Estimated by a model fitted to DFT

Calculations on Fm-3m ThN (100) on an I-43d Y₂C₃ (100) substrate with estimated r2SCAN+rVV10 yield a work of separation of 2 J/m².
With estimated r2SCAN+rVV10, we obtain for P6₃/mcm Hf₅Si₃ (0001) on a Fm-3m Rh (111) substrate a work of separation of 5.1 J/m².
With estimated r2SCAN+rVV10, we obtain for Zn(0001) on Sr-ended SrHfO3(010) (orthorhombic perovskite structure) (remark: this method failed a lab check: a work of adhesion's change between two substrates) a work of separation of 0.9 J/m².
Calculations on P6₃/mmc NiSb (10-11) on a F-43m TaRuSb (100) substrate with estimated r2SCAN+rVV10 (remark: this method failed a lab check: work of separation) yield a work of separation of 2.8 J/m².
With estimated r2SCAN+rVV10, we obtain for R-3m Ca₂AsI (10-14) on a Pnnm In₄Te₃ (010) substrate a work of separation of 0.4 J/m².
With estimated r2SCAN+rVV10, we obtain for Pnma Ir₂Si (010) on an I4/mmm MoSi₂ (101) substrate a work of separation of 4.2 J/m².
With estimated r2SCAN+rVV10, we obtain for P2₁/m Ir₄Si₅ (001) on a Pm-3m ThRh₃ (100) substrate a work of separation of 5.8 J/m².
Calculations on P-42₁c Pd₄S (110) on a P-3m1 Ti₂O (01-11) substrate with estimated r2SCAN+rVV10 yield a work of separation of 3.8 J/m².